Machine-learning estimates, not calculations

- orthorhombic Au<sub>2</sub>O<sub>3</sub>(100) grown on orthorhombic Cu<sub>3</sub>PSe<sub>4</sub>(010): ML-r²SCAN+rVV10 work of separation (WoS) 1.59 J/m2
- C2/c GdNbO4(010) on Pnma InSbS3(001): ML-r²SCAN+rVV10 work of separation (WoS) 0.3 J/m2
- cuprite-structured Cu<sub>2</sub>O(111) covered by Na(110): ML-r²SCAN+rVV10 (remark: this method failed a lab check: a work of adhesion's change between two substrates) interfacial cleavage energy 1.25 J/m2
- cubic Rh(110) grown on cubic LaTe(100): ML-r²SCAN+rVV10 work of separation (WoS) 2.9 J/m2
- Fm-3m Ir(111) on P6/mmm NdGa2(10-11): ML-r²SCAN+rVV10 work of separation (WoS) 3.93 J/m2
- tetragonal Nb<sub>5</sub>Se<sub>4</sub>(110) grown on cubic YPt<sub>3</sub>(110): ML-r²SCAN+rVV10 work of separation (WoS) 2.38 J/m2
- orthorhombic Ta<sub>3</sub>N<sub>5</sub>(001) grown on trigonal SiO<sub>2</sub>(10-10): ML-r²SCAN+rVV10 work of separation (WoS) 2.93 J/m2
- Fm-3m ErSb(100) on Fm-3m KH(100): ML-r²SCAN+rVV10 (remark: this method failed a lab check: work of separation) work of separation (WoS) 0.48 J/m2
- P4/mbm V3B2(100) on Im-3m Fe(110): ML-r²SCAN+rVV10 work of separation (WoS) 5.09 J/m2
- Fm-3m Ir2P(110) on I-42d CuBSe2(101): ML-r²SCAN+rVV10 (remark: this method failed a lab check: work of separation) work of separation (WoS) 1.98 J/m2
- cubic Li<sub>3</sub>Sb(111) grown on tetragonal MgH<sub>2</sub>(101): ML-r²SCAN+rVV10 work of separation (WoS) 0.58 J/m2
- Cu(111) on Zr-ended Zr2SnC(0001) (211 MAX structure): ML-r²SCAN+rVV10 (remark: this method has passed no lab check, and failed one on pairs that react) interfacial cleavage energy 3.77 J/m2